Estimates for ideal, clean interfaces

P42/mnm CrO2 (110) grown on I-4 Zr3Te (101)
functional: ML-predicted r²SCAN+rVV10
work of separation: 3.6 J/m²

P-3m1 Ta2C (0001) grown on Pm-3m TlCl (100)
functional: ML-predicted r²SCAN+rVV10
remark: this method failed a lab check: work of separation
work of separation: 0.7 J/m²

Im-3m Nb (110) grown on I4/mcm V5Si3 (100)
functional: ML-predicted r²SCAN+rVV10
work of separation: 4.4 J/m²

I4/mmm WSi2 (001) grown on P4/mmm MnPd (001)
functional: ML-predicted r²SCAN+rVV10
work of separation: 3.7 J/m²

Pm-3m CoGa(111) on Fm-3m Ir2P(111)
functional: ML-predicted r²SCAN+rVV10
work of separation: 5.1 J/m²

P-6m2 NbN (10-10) grown on Fddd Ag2SO4 (111)
functional: ML-predicted r²SCAN+rVV10
remark: this method failed a lab check: work of separation
work of separation: 0.8 J/m²

Sr (111)/B-terminated VB2 (0001)
functional: ML-predicted r²SCAN+rVV10
remark: this method has passed no lab check, and failed one on pairs that react
work of separation: 2.9 J/m²

P42/mnm MoO2 (100) grown on Pnma Sr2Si (001)
functional: ML-predicted r²SCAN+rVV10
remark: this method failed a lab check: work of separation
work of separation: 2 J/m²

I41/amd LuVO4 (110) grown on Fm-3m RbBr (100)
functional: ML-predicted r²SCAN+rVV10
work of separation: 0.3 J/m²

Ni(111) on GaPO4(01−12) (berlinite structure)
functional: ML-predicted r²SCAN+rVV10
remark: this method failed a lab check: a work of adhesion's change between two substrates
work of separation: 1.2 J/m²

Fm-3m Pt (111) grown on Cmcm YGe3 (010)
functional: ML-predicted r²SCAN+rVV10
work of separation: 4 J/m²

Pm-3m ScPt (110) grown on Pmmn TaNi3 (100)
functional: ML-predicted r²SCAN+rVV10
work of separation: 3.7 J/m²

P63/mmc InGaO3 (0001) grown on R-3 CrBr3 (0001)
functional: ML-predicted r²SCAN+rVV10
work of separation: 0.3 J/m²

Pmc21 AlGaN2 (010) [wurtzite (10-10)] grown on I41/amd ScVO4 (100)
functional: ML-predicted r²SCAN+rVV10
work of separation: 0.7 J/m²

R-3 Pd20Te7(01-12) on P63/mmc Pt2Si3(10-10)
functional: ML-predicted r²SCAN+rVV10
work of separation: 2.5 J/m²

Cmcm ZrGe2 (010) grown on P-31m BaSb2O6 (10-12)
functional: ML-predicted r²SCAN+rVV10
remark: this method failed a lab check: work of separation
work of separation: 2.2 J/m²

La (001)/Mo-terminated SrMoO3 (001)
functional: ML-predicted r²SCAN+rVV10
remark: this method has passed no lab check, and failed one on pairs that react
work of separation: 2.3 J/m²

Sc (0001)/Mo2N (001)
functional: ML-predicted r²SCAN+rVV10
remark: this method has passed no lab check, and failed one on pairs that react
work of separation: 3.8 J/m²

P-421c Pd4S(100) on I-4 Ti3Ge(101)
functional: ML-predicted r²SCAN+rVV10
work of separation: 4.6 J/m²

P6/mmm ScB2 (0001) grown on P4/mmm CoPt (100)
functional: ML-predicted r²SCAN+rVV10
work of separation: 5.2 J/m²

Fm-3m LiF(100) on Cmce Ba2PdF6(100)
functional: ML-predicted r²SCAN+rVV10
work of separation: 0.3 J/m²

Ca (111)/N-terminated Ta2N (−12−11)
functional: ML-predicted r²SCAN+rVV10
remark: this method has passed no lab check, and failed one on pairs that react
work of separation: 2 J/m²

Im-3m W (110) grown on I4/mmm Nd2O2Te (103)
functional: ML-predicted r²SCAN+rVV10
remark: this method failed a lab check: work of separation
work of separation: 1.8 J/m²

Fm-3m TbTe (100) grown on P63/mmc AuSn (10-11)
functional: ML-predicted r²SCAN+rVV10
work of separation: 1.4 J/m²